Estimates, from a fitted model

Columns: ML-estimated formation enthalpy [eV atom⁻¹]; ML-estimated Young's modulus [GPa]; ML-estimated Debye temperature [K]
orthorhombic FeH4Fe3 [Pmna] -0.01, 234, 610
H3VO4 -1.56, 49.3, 410
Ti4GaO8 -3.04, 197, 620
Ag2MoS4 -0.35, 26.0, 180
orthorhombic Zr2Si3 [Cmcm] -0.82, 245, 550
trigonal LiCs2FeF6 [P-3m1] -2.95, 42.2, 260
YBrO -3.31, 66, 260
SrLiN -0.60, 76, 370
La6Mo10O39 -2.58, 67, 310
orthorhombic MgGa2Cu [Cmcm] -0.19, 100, 330
Na2BaMo2O8 -2.41, 65, 330
MgAg4O3 -0.84, 61, 230
TlBrCl2 -0.74, 15.4, 110
Mo1.98As1.02 -0.19, 221, 370
Co2P6Cl7F15 -1.89, 14.5, 180
ScO -3.18, 265, 670
NI3 0.35, 13.7, 100
Te0.8648Ge0.0552Se -0.04, 33.1, 160
Na2S3 -0.84, 29.9, 270
LaGeBr7 -1.36, 19.8, 140
ReO4 -1.37, 25.8, 180
K2Si4Se9 -0.83, 24.4, 180
Br2O5 0.03, 28.3, 220
Ta2Se5 -0.78, 59, 190
K6CeSb3 -0.68, 22.3, 170
Gd2PtO4 -2.84, 166, 340
Gd7Te10 -1.59, 66, 190
SrCdS2 -1.58, 71, 270
Dy3RbH10 -0.56, 80, 350
GaOs -0.13, 257, 340
RbPO2 -2.19, 30.7, 240
YC3 -0.13, 138, 430